Surrogate-model predictions

According to ML-predicted hybrid DFT (HSE06), indium on the zirconium site next to tellurium on the oxygen site in monoclinic zirconia (P21/c) has a binding energy E_b (positive means attraction) for In_Zr^{-1} + Te_O^{+4} → (In_Zr–Te_O)^{+3} of 1.66 eV. According to surrogate hybrid DFT (HSE06), F on O's site next to interstitial Cu in monoclinic HfO2 (P21/c) has a binding energy E_b (positive means attraction) for F_O^{-1} + Cu_i^{-1} → (F_O–Cu_i)^{-2} of 1.06 eV. At the estimated hybrid DFT (HSE06) level, scandium on the silicon site next to titanium on the carbon site in 4H-silicon carbide (P63mc) shows a binding energy E_b (positive means attraction) for Fermi energy at the valence band edge of 1.48 eV. According to ML-hybrid DFT (HSE06), niobium on the silicon site next to potassium in an interstitial position in alpha-quartz silica (P3221) has a binding energy E_b (positive means attraction) for Nb_Si^{+1} + K_i^{+1} → (Nb_Si–K_i)^{+2} of -0.74 eV. At the estimated hybrid DFT (HSE06) level, fluorine on the oxygen site next to a gallium interstitial in β-gallium oxide (C2/m) shows a binding energy E_b (positive means attraction) for neutral pair from neutral constituents of 0.32 eV. At the surrogate hybrid DFT (HSE06) level, silver on the gallium site next to a gallium vacancy in gallium nitride (GaN) shows a binding energy E_b (positive means attraction) for Fermi energy at mid-gap of 1 eV. At the ML-hybrid DFT (HSE06) level, S on O's site next to interstitial N in bixbyite In2O3 (Ia-3) shows a binding energy E_b (positive means attraction) for S_O^{+2} + N_i^{+1} → (S_O–N_i)^{+3} of 0.43 eV. According to ML-estimated hybrid DFT (HSE06), iron on the aluminum site next to yttrium on the aluminum site in corundum (alumina) has a binding energy E_b (positive means attraction) for Fe_Al^{0} + Y_Al^{0} → (Fe_Al–Y_Al)^{0} of 0.17 eV. According to ML-predicted hybrid DFT (HSE06), a tellurium substitutional next to chromium in an interstitial position in silicon (Si) has a binding energy E_b (positive means attraction) for Fermi energy at the conduction band edge of 0.75 eV. According to estimated hybrid DFT (HSE06), manganese in an interstitial position next to vanadium in an interstitial position in IGZO (InGaZnO4) (P2/m) (alloy in an ordered configuration) has a binding energy E_b (positive means attraction) for Mn_i^{+2} + vanadium_i^{+3} → (Mn_i–vanadium_i)^{+5} of -1.37 eV.